Estimated by a model fitted to DFT

Formula; Functional; Work of separation W_sep [J m-2]
I41md NbAs(001) on Pnnm Ti2Se(100); surrogate r²SCAN+rVV10; 3.81
Pm-3m YbIn(110) on Pnnm Zr2Se(100); surrogate r²SCAN+rVV10; 1.81